Machine-learning estimates, not calculations

crystal  method  remark  ideal work of separation (W_sep) [J m-2]
Pbcn W2C(101) on P-421m BaSe3(100)  estimated r²SCAN+rVV10  this method failed a lab check: work of separation  2.9